* Fe1 K1 Li2 O3 [Cmcm, No. 63]: ML-r2SCAN CBM effective mass 23 m_0
* C12H16AgBF4N4O2 [P-4, No. 81]: ML-r2SCAN+rVV10 CBM effective mass 6 m_0
* Cd2 Mg5 Ni1 O8 [P4/mmm, No. 123]: ML-r2SCAN+U CBM effective mass 0.3 m_0
* Ag1 Cu3 O2 [P-3m1, No. 164]: ML-r2SCAN+rVV10 CBM effective mass 0.9 m_0
* Ba3Mn2TaO9 [C2/m]: ML-r2SCAN+U CBM effective mass 0.9 m_0
* AcGa(PO4)2 [Cmc21]: ML-r2SCAN CBM effective mass 0.5 m_0
* Cs4 Na2 Te7 [C2/c, No. 15]: ML-r2SCAN+rVV10 CBM effective mass 0.6 m_0
* As1 N1 O4 U1 [Cmcm, No. 63]: ML-r2SCAN+U CBM effective mass 14 m_0
* C5H5ClCuN2O3 [C2/c]: ML-r2SCAN+rVV10 CBM effective mass 22 m_0
* Cu3 Ir1 O6 Rh2 [C2/m, No. 12]: ML-r2SCAN CBM effective mass 1.0 m_0
* B15 K7 O30 Pb1 Ti2 [R32, No. 155]: ML-r2SCAN CBM effective mass 6 m_0
* Cu3 O5 Po1 [Cmc2_1, No. 36]: ML-r2SCAN+rVV10 CBM effective mass 4 m_0
* C10H12FeN6O2CuS4 [P-1, No. 2]: ML-r2SCAN+rVV10 CBM effective mass 20 m_0
* B1 Nb1 O3 [C2/m, No. 12]: ML-r2SCAN CBM effective mass 1.5 m_0
* Br2 Cl2 F2 K2 Ti1 [P-1, No. 2]: ML-r2SCAN+rVV10 CBM effective mass 7 m_0
* Cu1 Gd1 O2 [R-3m, No. 166]: ML-r2SCAN CBM effective mass 0.9 m_0
* Mo1 O8 Pa2 Pb1 [Cmmm, No. 65]: ML-r2SCAN CBM effective mass 5 m_0
* Li16Nb2ON8 [R-3]: ML-r2SCAN CBM effective mass 1.3 m_0
* Ag6 As1 Li6 P3 S16 [P2/m, No. 10]: ML-r2SCAN+rVV10 CBM effective mass 1.3 m_0
* As2 Cd1 Rb4 [C2, No. 5]: ML-r2SCAN+rVV10 CBM effective mass 0.24 m_0
* Ag2 S14 Sn3 Y4 Zn1 [I-42m, No. 121]: ML-r2SCAN+rVV10 CBM effective mass 0.6 m_0
* ordered Mg0.5Cd0.5Te [Cm, No. 8]: ML-r2SCAN+rVV10 CBM effective mass 0.17 m_0
* Pu1 Rb1 Te2 [R-3m, No. 166]: ML-r2SCAN+rVV10 CBM effective mass 11 m_0
* Ge1 O6 Sn2 [P4_222, No. 93]: ML-r2SCAN+rVV10 CBM effective mass 0.25 m_0
* AgMnF3 [Immm]: ML-r2SCAN CBM effective mass 0.5 m_0
* K3BiSe4 [Pnma]: ML-r2SCAN+rVV10 CBM effective mass 0.7 m_0
* Rb3GaSb2 [Ibam]: ML-r2SCAN+rVV10 CBM effective mass 0.5 m_0
* Cs2MnCl6 [Fm-3m]: ML-r2SCAN+U+rVV10 CBM effective mass 2.0 m_0
* Bi3 Hg3 O8 S4 [P2_1/c, No. 14]: ML-r2SCAN CBM effective mass 1.0 m_0
* F2 Rb1 Tl1 [P4/mmm, No. 123]: ML-r2SCAN CBM effective mass 0.5 m_0
* Ag1 Hf2 S3 Sc1 Te3 [P1, No. 1]: ML-r2SCAN+rVV10 CBM effective mass 0.7 m_0
* Cs1 Pd1 Rb1 Se2 [Imm2, No. 44]: ML-r2SCAN+rVV10 CBM effective mass 0.9 m_0